# Properties predicted by machine learning for materials that may not exist (not calculations)

crystal  symmetry  system  theory  remark  result
Na4Bi2Mo2O11  No. 6  Mo diffusing interstitially, ion charge: 2, path: the easiest  ML-r2SCAN on a learned potential's paths  -  migration energy ΔEm 1.17 eV
TiSbH  No. 129  (001) surface plane  ML-r2SCAN  -  electron work function 4.60 eV
amorphous Hf32Nb28Al20W20 oxide  -  -  ML-r2SCAN with HSE06's shift  a learned potential made the glass; this method failed a lab check  predicted Tauc-plot optical bandgap 4.19 eV
Ti5Ag3  P4/nmm  (201) surface  ML-r2SCAN  -  electron work function 3.91 eV